Estimated by a model fitted to DFT

compound  theory  remark  work of separation W_sep [J m⁻²]
PtTe2(0001) [P-3m1]/PaAs2(001) [P4/nmm]  surrogate r2SCAN+rVV10  -  0.61
ZrNi3(10-11) [P63/mmc]/ScNi2(110) [Fd-3m]  surrogate r2SCAN+rVV10  -  4.51
Na(100) [Im-3m]/Ir3Ge7(100) [Im-3m]  surrogate r2SCAN+rVV10  -  1.4
YbIn(110) [Pm-3m]/ScPt3(100) [Pm-3m]  surrogate r2SCAN+rVV10  -  3.66
Cmcm TiSi2(001) on P-3m1 SrMg2Sb2(10-11)  surrogate r2SCAN+rVV10  this method failed a lab check: work of separation  0.82
BAs(111)A [F-43m]/CrI3(0001) [R-3]  surrogate r2SCAN+rVV10  -  0.41
Cr3C2(001) [Pnma]/HoTe(100) [Fm-3m]  surrogate r2SCAN+rVV10  -  2.27
NbSe2(0001) [P63/mmc]/CsAgO(110) [I4/m]  surrogate r2SCAN+rVV10  this method failed a lab check: work of separation  0.45
interface between CuPd(110) and B-terminated TiB2(0001)  surrogate r2SCAN+rVV10  this method has passed no lab check, and failed one on pairs that react  4.22
CdSnP2(110) [I-42d]/HgCdTe2(100) [P-4m2] [zincblende (110)]  surrogate r2SCAN+rVV10  -  0.54
Fm-3m Rh(111) on P4/nmm LaSF(001)  surrogate r2SCAN+rVV10  this method failed a lab check: work of separation  2.06
Cu3TaTe4(110) [P-43m]/RbGeI3(110) [Pm-3m]  surrogate r2SCAN+rVV10  -  0.57